Estimates from a network trained on simulations for materials that may not exist:

Formula	Symmetry	Theory	Remark	Predicted hydrostatic deformation potential of the lowest direct gap (dE/d ln V) [eV]
Cu₂LiCsS₄	I-42m	ML-r2SCAN+rVV10	-	0.1
MgCa₂B₆Te₂Se₆S₄	P2₁2₁2₁	ML-r2SCAN+rVV10	-	1.6
VScCa₂O₆	P4/mmm	ML-r2SCAN+U	-	-0.5
MoAs2Te2O10	C2/c	ML-r2SCAN meta-GGA	-	1.7
Al₆Zn₃SiP₄Se₈	I-4	ML-r2SCAN meta-GGA	-	1.5
ordered Mg₀.₂Zn₀.₈Se	P3m1	ML-r2SCAN meta-GGA	-	-3.7
BaBePO₄F	P2₁/c	ML-r2SCAN meta-GGA	-	-6.9
Ca₃La₃Ga₅O₁₅	P6₃mc	ML-r2SCAN meta-GGA	-	-4.7
BeLa₂Ba₂Te₂O₁₂	R-3	ML-r2SCAN+U	-	-4.4
BeZnTe₂	I-42d	ML-r2SCAN+rVV10	-	2.0
TaCuRb₂Se₄	Pccn	ML-r2SCAN+rVV10	-	0.3
CrCoAg₂O₄	P-3m1	ML-r2SCAN+U	-	-0.8
H₃O₉LuS₂	P2₁/c	ML-r2SCAN+rVV10	-	-3.3
MnAlVO4	Imma	ML-r2SCAN+U	-	1.5
CaSbS2Br	C2/m	ML-r2SCAN+rVV10	-	0.0
Fe₂Ge₂O₇	C2/m	ML-r2SCAN+U	-	-2.3
Y₂Mn₂O₇	C2/m	ML-r2SCAN+U	-	-3.4
Gd₂OSe₂	C2/c	ML-r2SCAN meta-GGA	-	1.5
MnMo₂O₁₀	P-1	ML-r2SCAN+rVV10	-	0.7
RbFe7Sb7S14Br7Cl3	P-1	ML-r2SCAN+rVV10	-	0.4
CsHg3Br3Cl4	P-31c	ML-r2SCAN+U+rVV10	-	1.0
Ti₂NdO₅	P-1	ML-r2SCAN+U	4f levels left out	2.0
CeSrBaS₈O₂₈	C2/c	ML-r2SCAN meta-GGA	-	-1.4
SrScAsPtO₆	Cm	ML-r2SCAN meta-GGA	-	-1.6
AlGaTe₃	Cc	ML-r2SCAN+rVV10	-	-0.1
V5GaPb6S16O4	Cc	ML-r2SCAN meta-GGA	-	1.3
Co₂CrF₉	C2	ML-r2SCAN+U	-	0.5
Sr₂Nd₂SiO₇	P-42₁m	ML-r2SCAN meta-GGA	4f levels left out	-3.6
Mn2Ge3O8	C2/m	ML-r2SCAN+U	-	-3.9
Ga₄Cd₃Sr₂Cs₃Cl₂₅	P-3m1	ML-r2SCAN+rVV10	-	-0.3
MoLaAcO₅	Pnnm	ML-r2SCAN meta-GGA	-	1.2